Estimates for ideal, clean interfaces

P42/mnm MoO2(101) on R-3c Al6Ge5(10-11) was studied in ML-predicted r²SCAN+rVV10 (remark: this method failed a lab check: work of separation), where its work of interfacial separation equals 2.12 J/m2.
Within ML-predicted r²SCAN+rVV10, R-3m TlBiS2(10-14) on Fm-3m MgO(100) is found to have a work of interfacial separation of 0.47 J/m2.
Fm-3m Co2MnAl(100) on top of P63/mmc Ti(10-10) was studied in ML-predicted r²SCAN+rVV10, where its work of interfacial separation equals 4.72 J/m2.
Within ML-predicted r²SCAN+rVV10, P-3m1 ZrTe2(0001) on Fm-3m K2PdCl6(111) (remark: this method failed a lab check: work of separation) is found to have a work of interfacial separation of 0.25 J/m2.
Within ML-predicted r²SCAN+rVV10, a film of Pt3Sn(111) on IrO2(100) (remark: this method has passed no lab check, and failed one on pairs that react) is found to have a work of separation (WoS) of 2.35 J/m2.
Within ML-predicted r²SCAN+rVV10, Pm-3m HoRh(100) on top of Fm-3m SrCl2(110) (remark: this method failed a lab check: work of separation) is found to have a work of interfacial separation of 0.77 J/m2.
Within ML-predicted r²SCAN+rVV10, Cmcm Hf3AlN(010) on top of P63/mcm Hf5Si3(10-10) is found to have a work of interfacial separation of 4.16 J/m2.
Within ML-predicted r²SCAN+rVV10, Im-3m Cr(111) on Fm-3m Pb(111) is found to have a work of interfacial separation of 2.19 J/m2.
P-62m SrP(10-10) on top of P4mm BaTiO3(100) was studied in ML-predicted r²SCAN+rVV10, where its work of interfacial separation equals 1.61 J/m2.
Within ML-predicted r²SCAN+rVV10, P-3m1 Co2AlSi2(01-11) on top of Cmcm ZrSi(001) is found to have a work of interfacial separation of 2.72 J/m2.
Pm-3m Ba3SnO(100) on Pm-3m NbRh3(100) was studied in ML-predicted r²SCAN+rVV10, where its work of interfacial separation equals 2.55 J/m2.
Within ML-predicted r²SCAN+rVV10, a film of Ce(111) on TiAl-ended Ti3AlN(111) (remark: this method has passed no lab check, and failed one on pairs that react) is found to have a work of separation (WoS) of 2.85 J/m2.
Within ML-predicted r²SCAN+rVV10, Pm-3m LaCd(110) on top of Pm-3m TmMg(100) is found to have a work of interfacial separation of 1.91 J/m2.
Pm-3m HfIr3(111) on top of P63/mmc Zr3Al3C5(0001) was studied in ML-predicted r²SCAN+rVV10, where its work of interfacial separation equals 4.01 J/m2.
Within ML-predicted r²SCAN+rVV10, C2/m NbTe2(20-1) on top of P63/mmc Ru(10-11) is found to have a work of interfacial separation of 2.14 J/m2.
Within ML-predicted r²SCAN+rVV10, P4/nmm CuMnAs(100) on top of R-3m AgInO2(11-20) (remark: this method failed a lab check: work of separation) is found to have a work of interfacial separation of 1.84 J/m2.